Compound; Functional; Interface energy [J/m²]
PdH on an O-terminated diamond(111) substrate; ML-DFT-r2SCAN; -3.81
HfRu on Ge(001); ML-DFT-r2SCAN; 1.13
VPd2 on an AlAs(110) substrate; ML-DFT-r2SCAN; 0.36
Nb3Ir on a GaP(110) substrate; ML-DFT-r2SCAN; 0.80